{"compound": "In0.5625Ga0.4375As/Si0.03125Ge0.96875 on Si0.6875Ge0.3125(001)", "method": "ML-HSE06 with spin–orbit coupling", "remark": "this method failed a lab check", "VBO (first layer − the second layer) [eV]": -0.33}
{"compound": "Nd₃Sb₅O₁₂", "space_group": "I4̄3m, cubic", "method": "ML-r²SCAN", "valence-band hole effective mass [m₀]": 7.0}